Formula & Symmetry & Case & Functional & Remark & Result \\
\hline
Pt$_6$Ag$_2$Ga & P4$_2$/mnm, No. 136 & - & ML-r2SCAN meta-GGA & - & plasma frequency 4.22 eV \\
stack of two Cu$_2$S monolayers & - & - & ML-r²SCAN+rVV10 & this method failed a lab check & work of separation 0.403 J/m² \\
La$_7$MnCr$_8$As$_8$O$_{48}$ & P-1, No. 2 & - & ML-r²SCAN+U & without LO-TO splitting & top optical phonon 862 cm⁻¹ \\
GaSiO$_2$ & R-3m, No. 166 & - & ML-r2SCAN meta-GGA & - & predicted band gap 0.00 eV \\
Ag$_2$NbO$_3$F & C2/c, No. 15 & missing oxygen atom (v$_{\mathrm{O}}$) & ML-DD-RSH-CAM & further charges may be stable & transition level above valence band (+1/0) 2.47 eV \\
non-crystalline Ge$_{35}$Se$_{30}$S$_{26}$Si$_9$ & - & - & ML-HSE06 hybrid DFT & a learned potential made the glass & predicted gap without tail states 2.29 eV \\
Hf2NiGa5 & P4/mmm & - & ML-r2SCAN meta-GGA & - & resistivity at 300 K 11.9 μΩ cm \\
non-crystalline In$_2$O$_3$-Al$_2$O$_3$-P$_2$O$_5$ (32 mol% Al$_2$O$_3$ and 24 mol% P$_2$O$_5$, balance In$_2$O$_3$) & - & - & ML-r²SCAN+rVV10 & a learned potential made the glass & density 4.64 g/cm³ \\